Estimates for ideal, clean interfaces

Ru2Si(100)/ZrW2(100) interface by surrogate r2SCAN+rVV10 -> separation work 6.06 J/m^2
P63/mmc AlTi4N3(0001) on Pnma HfSi(001) by surrogate r2SCAN+rVV10 -> separation work 3.7 J/m^2